Estimated by a model fitted to DFT

With ML-r²SCAN+rVV10, we obtain for MoO2(100) (P42/mnm) on Al4CO4(010) (Cmc21) (remark: this method failed a lab check: work of separation) a work of separation per unit area of 1.82 J/m^2.

Calculations on Zr5Si3(0001) (P63/mcm) on Al2O3(0001) (R-3c) with ML-r²SCAN+rVV10 (remark: this method failed a lab check: work of separation) yield a work of separation per unit area of 2.64 J/m^2.

With ML-r²SCAN+rVV10, we obtain for HoTe(100) (Fm-3m) on TaO2(100) (P42/mnm) a work of separation per unit area of 1.13 J/m^2.

With ML-r²SCAN+rVV10, we obtain for HfH2(112) (I4/mmm) on NbN(100) (Fm-3m) a work of separation per unit area of 2.63 J/m^2.

Calculations on ErAs(100) (Fm-3m) on ZrPtGe(001) (Pnma) with ML-r²SCAN+rVV10 yield a work of separation per unit area of 2.03 J/m^2.

With ML-r²SCAN+rVV10, we obtain for Ir(001) on MoB2(01−12) (rhombohedral MoB2 structure) (remark: this method has passed no lab check, and failed one on pairs that react) an interface separation energy of 5.03 J/m^2.

Calculations on Lu(10-11) (P63/mmc) on Ta(100) (Im-3m) with ML-r²SCAN+rVV10 yield a work of separation per unit area of 3.7 J/m^2.

With ML-r²SCAN+rVV10, we obtain for Ta(110)/Ti-ended TiB2(0001) (aluminium diboride structure) (remark: this method has passed no lab check, and failed one on pairs that react) an interface separation energy of 5.16 J/m^2.

With ML-r²SCAN+rVV10, we obtain for Cs2ZrCl6(110) (Fm-3m) on TiNiSn(110) (F-43m) a work of separation per unit area of 0.44 J/m^2.

Calculations on NbGa3(001) (I4/mmm) on TaAs(001) (I41md) with ML-r²SCAN+rVV10 yield a work of separation per unit area of 4.14 J/m^2.

Calculations on IrSi(010) (Pnma) on TiTe2(0001) (P-3m1) with ML-r²SCAN+rVV10 yield a work of separation per unit area of 1.15 J/m^2.

With ML-r²SCAN+rVV10, we obtain for Fm-3m Ag(110) on P63/mcm Zr5Ge3(10-10) a work of separation per unit area of 2.69 J/m^2.

With ML-r²SCAN+rVV10, we obtain for YSi(111) (Cmcm) on Pt2Si3(0001) (P63/mmc) a work of separation per unit area of 2.62 J/m^2.

Calculations on LaGa2(0001) (P6/mmm) on Bi2Ir2O7(111) (Fd-3m) with ML-r²SCAN+rVV10 yield a work of separation per unit area of 4.25 J/m^2.

Calculations on MgB7(010) (Imma) on LaScO3(001) (Pnma) with ML-r²SCAN+rVV10 yield a work of separation per unit area of 2.18 J/m^2.

Calculations on NdCd(110) (Pm-3m) on CuGaSe2(110) (I-42d) with ML-r²SCAN+rVV10 (remark: this method failed a lab check: work of separation) yield a work of separation per unit area of 1.82 J/m^2.

With ML-r²SCAN+rVV10, we obtain for CaB2O4(001) (Pbcn) on CaMg2Bi2(0001) (P-3m1) a work of separation per unit area of 0.57 J/m^2.

With ML-r²SCAN+rVV10, we obtain for Cr(110) (Im-3m) on Ba2Nb5O9(001) (P4/mmm) a work of separation per unit area of 2.18 J/m^2.

With ML-r²SCAN+rVV10, we obtain for NdHg(110) (Pm-3m) on MoP(10-10) (P-6m2) a work of separation per unit area of 2.43 J/m^2.

With ML-r²SCAN+rVV10, we obtain for Sr2NBr(10-14) (R-3m) on CsPbBr3(010) (Pnma) a work of separation per unit area of 0.86 J/m^2.

Calculations on LuPd(100) (Pm-3m) on Co2MnGe(111) (Fm-3m) with ML-r²SCAN+rVV10 yield a work of separation per unit area of 4.18 J/m^2.

Calculations on CoB(001) (Pnma) on K(110) (Im-3m) with ML-r²SCAN+rVV10 yield a work of separation per unit area of 1.37 J/m^2.

With ML-r²SCAN+rVV10, we obtain for RuO2(100) (P42/mnm) on ZrIr3(110) (Pm-3m) a work of separation per unit area of 3.35 J/m^2.

Calculations on YH2(111) (Fm-3m) on Cu2GeTe3(101) (Imm2) with ML-r²SCAN+rVV10 yield a work of separation per unit area of 1.28 J/m^2.